Properties predicted by machine learning for possibly hypothetical materials

| compound | symmetry | case | method | remark | result |
|---|---|---|---|---|---|
| amorphous Ta95Cu5 oxide | - | - | ML-r2SCAN+rVV10 | a learned potential made the glass | Young's modulus 92 GPa |
| Ge1 Y3 Zn1 | #63 | - | ML-r2SCAN | - | unscreened plasma frequency 2.2 eV |
| β-AlGaO3/β-Ga2O3 on β-Al0.5In0.25Ga1.25O3(001) | - | - | an ML model of a dielectric-dependent hybrid+SOC | this method failed a lab check | E$_c$(β-Ga$_2$O$_3$) - E$_c$(β-AlGaO$_3$) -0.9 eV |
| amorphous Al46Ti34Y20 oxide | - | - | ML-r2SCAN | a learned potential made the glass | ΔE$_{form}$ -3.2 eV/atom |
| amorphous SiO$_2$/HfO$_2$ gate stack with 75% Ba–25% Tl oxide dipole layer | - | - | ML-r2SCAN | a learned potential made the glass; this method failed a lab check; the HfO2 is largely crystalline | ΔV$_T$ -1.33 V |
| As1 Ge1 S1 | #52 | silicon at an interstitial site, growth conditions giving the lowest defect formation energy | ML-r2SCAN+rVV10 with HSE06 band edges | further charges may be stable | defect formation enthalpy with the Fermi energy at midgap 2.8 eV |
| Ga5 Ir4 | #63 | (0 0 1) slab | ML-r2SCAN | - | work function Φ 4.6 eV |
| In$_{0.1875}$Al$_{0.125}$Ga$_{0.6875}$P/Al$_{0.125}$Ga$_{0.875}$As$_{0.875}$Sb$_{0.125}$ interface, coherently strained to (001)-oriented GaAs | - | - | ML-HSE06+SOC | this method failed a lab check | E$_v$(In$_{0.1875}$Al$_{0.125}$Ga$_{0.6875}$P) - E$_v$(Al$_{0.125}$Ga$_{0.875}$As$_{0.875}$Sb$_{0.125}$) -0.6 eV |